Surrogate-model predictions

{"formula": "monoclinic HfO2", "sg": "#14", "case": "Br-Li pair (Br_{O}–Li_{i})", "xc": "ML-predicted HSE06 hybrid DFT", "binding energy (isolated defects minus complex) for neutral defects [eV]": 0.84}